Machine-learning estimates, not calculations

Crystal & Functional & Remark & Work of separation [J/m²] \\
\hline
Fm-3m Li2O(111) on P63/mmc InGaO3(0001) & ML-estimated r2SCAN+rVV10 & - & 0.75 \\
Ho(0001) (P6$_{3}$/mmc)/Fe$_{3}$Al$_{2}$Si$_{3}$(001) (P-1) interface & ML-estimated r2SCAN+rVV10 & this method failed a lab check: work of separation & 3.39 \\
Y$_{2}$C$_{3}$(100) (I-43d)/CuI(100) (F-43m) interface & ML-estimated r2SCAN+rVV10 & this method failed a lab check: work of separation & 0.9 \\
Au(001) bonded to MoC(10−10) & ML-estimated r2SCAN+rVV10 & this method has passed no lab check, and failed one on pairs that react & 2.76 \\
Te(10-10) (P3$_{1}$21)/LaYO$_{3}$(100) (Pnma) interface & ML-estimated r2SCAN+rVV10 & - & 0.67 \\
Ge(110) (Fd-3m)/YScO$_{3}$(100) (Pnma) interface & ML-estimated r2SCAN+rVV10 & - & 1.27 \\
LaH$_{2}$(111) (Fm-3m)/PtSi(101) (Pnma) interface & ML-estimated r2SCAN+rVV10 & - & 2.46 \\
Co(100) (Fm-3m)/Zr$_{5}$Te$_{4}$(110) (I4/m) interface & ML-estimated r2SCAN+rVV10 & - & 1.89 \\